Surrogate-model predictions

Compound  Theory  Remark  Ideal work of separation [J m-2]
Ba2TiO4(10-1) [P21/c] grown on GdScO3(100) [Pnma]  estimated r2SCAN+rVV10  -  1.66
P-6m2 TaN(11-20) on I4/mmm ZrH2(101)  estimated r2SCAN+rVV10  -  3.27
RuO2(100) [P42/mnm] grown on PdCu3(110) [Pm-3m]  estimated r2SCAN+rVV10  -  1.98
CuGaSe2(110) [I-42d] grown on ScAuSn(110) [F-43m]  estimated r2SCAN+rVV10  -  1.28
TiRe(100) [Pm-3m] grown on SrSi6N8(110) [Imm2]  estimated r2SCAN+rVV10  this method failed a lab check: work of separation  4.22
TaB2(10-12) [P6/mmm] grown on Y2BiO2(001) [I4/mmm]  estimated r2SCAN+rVV10  -  2.72
Fm-3m ThN(111) on R-3m Sb2Te3(0001)  estimated r2SCAN+rVV10  this method failed a lab check: work of separation  1.76
Ba2TiO4(10-1) [P21/c] grown on Cu2O(110) [Pn-3m]  estimated r2SCAN+rVV10  -  1.39
P4/nmm CuMnAs(001) on I4/mcm CuAl2(101)  estimated r2SCAN+rVV10  -  2.95
NaTaO3(001) with a TiN(001) overlayer  estimated r2SCAN+rVV10  this method failed a lab check: a work of adhesion's change between two substrates  1.25
Pm-3m ThRh3(110) on Pm-3m LiTl(110)  estimated r2SCAN+rVV10  -  2.72
YbIn(100) [Pm-3m] grown on SrCN2(01-12) [R-3m]  estimated r2SCAN+rVV10  this method failed a lab check: work of separation  0.78
Ca2SiO4(100) [Pnma] grown on LiCl(100) [Fm-3m]  estimated r2SCAN+rVV10  -  0.78
C2/m Hf2Te(100) on P63/mmc Hf3Al3C5(0001)  estimated r2SCAN+rVV10  -  1.99
TbTe(100) [Fm-3m] grown on AuSn(10-11) [P63/mmc]  estimated r2SCAN+rVV10  -  1.36
CdTe(110) [F-43m] grown on SrGa4O7(001) [C2/c]  estimated r2SCAN+rVV10  -  0.89